RT ML-estimated Knoop hardness of EuYAgSe3: 1.19 GPa

In contrast, YCd3P3 has an ML-estimated hardness of 5.6 gigapascals.

Students should remember that Ho1 In1 O3 has an ML-estimated hardness of 1.26 GPa.